At the ML-r2SCAN level, Ta₇EuO₁₉ in P6̄c2 shows a density of 8.46 g/cm³.